Estimated by a model fitted to DFT

Within estimated r2SCAN+rVV10, the ZnAl2Te4 (100) [I-4]/GeTe (100) [Fm-3m] interface is found to have a work of separation of 0.24 J/m².
Within estimated r2SCAN+rVV10, the Hf (0001)/B2O3 (01−11) interface (remark: this method failed a lab check: a work of adhesion's change between two substrates) is found to have a work of separation of 1.21 J/m².
Within estimated r2SCAN+rVV10, the LaSe (100) [Fm-3m]/ScF3 (110) [Pm-3m] interface (remark: this method failed a lab check: work of separation) is found to have a work of separation of 0.75 J/m².
Pm-3m ThRh3(100) on Fm-3m RbI(110) was studied in estimated r2SCAN+rVV10 (remark: this method failed a lab check: work of separation), where its work of separation equals 0.91 J/m².
Pm-3m MgAg(110) on Pmn21 WTe2(001) was studied in estimated r2SCAN+rVV10, where its work of separation equals 0.69 J/m².
the NbTe4 (111) [P4/mcc]/YRh2 (111) [Fd-3m] interface was studied in estimated r2SCAN+rVV10, where its work of separation equals 2.63 J/m².
Within estimated r2SCAN+rVV10, the TaN (11-20) [P-62m]/BaTiO3 (100) [P4mm] interface (remark: this method failed a lab check: work of separation) is found to have a work of separation of 0.89 J/m².
the Sr3SnO (100) [Pm-3m]/Ba2ZrS4 (001) [I4/mmm] interface was studied in estimated r2SCAN+rVV10 (remark: this method failed a lab check: work of separation), where its work of separation equals 1.54 J/m².